SnGe (21.875% Ge)/germanium (substrate: ZnSe(001)) by ML-HSE06+SOC (remark: this method failed a lab check) → electron barrier from the first layer into the second 0.18 eV
RuPtCu2O5 [Pm, no. 6] by ML-r2SCAN → resistivity at 300 K 55 μΩ cm
SnZrPu4O12 [R-3, no. 148] by ML-r2SCAN → hole mass 9.3 m_e
Pn-3m SiC2N4(110)/P63/mmc tungsten diselenide (0001) heterointerface by ML-r2SCAN+rVV10 with HSE06 band edges → valence offset (film less substrate) -2.53 eV